Machine-learning estimates, not calculations

Compound	Method	Remark	Result
CoAl (110) on a ZnF<sub>2</sub> (110) (rutile type) substrate	estimated r2SCAN+rVV10	this method failed a lab check: a work of adhesion's change between two substrates	work of interfacial separation per unit area 0.73 J/m²
Im-3m Na (111) deposited on F-43m SiC (111)A	estimated r2SCAN+rVV10	this method failed a lab check: work of separation	interface separation energy 1.48 J/m²
P4/mmm CoPt (001) deposited on Fm-3m CdF<sub>2</sub> (111)	estimated r2SCAN+rVV10	this method failed a lab check: work of separation	interface separation energy 1.12 J/m²
Fdd2 Y3Ge5(001) on Fm-3m TaN(100)	estimated r2SCAN+rVV10	-	interface separation energy 1.71 J/m²
Pm-3m ScPt (110) deposited on R-3m MgCN<sub>2</sub> (11-20)	estimated r2SCAN+rVV10	this method failed a lab check: work of separation	interface separation energy 1.1 J/m²
Pm-3m NdZn (100) deposited on Fd-3m Ca<sub>2</sub>Nb<sub>2</sub>O<sub>7</sub> (110)	estimated r2SCAN+rVV10	this method failed a lab check: work of separation	interface separation energy 1.7 J/m²
Fm-3m ScSb (100) deposited on R-3 CaSnO<sub>3</sub> (10-14)	estimated r2SCAN+rVV10	this method failed a lab check: work of separation	interface separation energy 1.29 J/m²
Fm-3m Pb (111) deposited on Pm-3n V<sub>3</sub>Ge (111)	estimated r2SCAN+rVV10	-	interface separation energy 2.37 J/m²
Pm-3m UO3(100) on I4mm BaSrTi2O6(110) [perovskite (100)]	estimated r2SCAN+rVV10	-	interface separation energy 1.16 J/m²
P4/nmm PaAs<sub>2</sub> (001) deposited on Pm-3m LaPd<sub>3</sub> (100)	estimated r2SCAN+rVV10	-	interface separation energy 3.18 J/m²
Pb (001) on a ZrO<sub>2</sub> (001) (baddeleyite structure) substrate	estimated r2SCAN+rVV10	this method failed a lab check: a work of adhesion's change between two substrates	work of interfacial separation per unit area 0.47 J/m²
I4/m Ba<sub>2</sub>CaWO<sub>6</sub> (112) deposited on Fm-3m AgBr (100)	estimated r2SCAN+rVV10	-	interface separation energy 0.76 J/m²
Ce (001) on an Y-terminated YB<sub>2</sub> (11−21) (aluminium diboride type) substrate	estimated r2SCAN+rVV10	this method has passed no lab check, and failed one on pairs that react	work of interfacial separation per unit area 1.91 J/m²
R-3m RbHoS<sub>2</sub> (0001) deposited on P4/nmm PrOCl (001)	estimated r2SCAN+rVV10	-	interface separation energy 0.16 J/m²
P6<sub>3</sub>/mmc Zr (10-10) deposited on P6<sub>3</sub>/mmc La (0001)	estimated r2SCAN+rVV10	-	interface separation energy 2.56 J/m²
Fd-3m LaPt<sub>2</sub> (111) deposited on Pm-3m Sc<sub>3</sub>InN (111)	estimated r2SCAN+rVV10	-	interface separation energy 2.88 J/m²